Estimated by a model fitted to DFT

With estimated r2SCAN+rVV10, we obtain for a film of BiAlO₃(112̄0) (R3c) on ZnSiN₂(010) (Pna2₁) a work of separation W_sep of 2 J/m².